Predictions of a model fitted to DFT (not simulated directly).

Crystal & Symmetry & System & Theory & Remark & ε(0/−) − E$_{v}$ [eV] \\
\hline
Ag$_{2}$BeGeSe$_{4}$ & I$\bar{4}$ & missing Se atom (VSe) & ML-r2SCAN with HSE06 band edges & further charges may be stable & 1.4 \\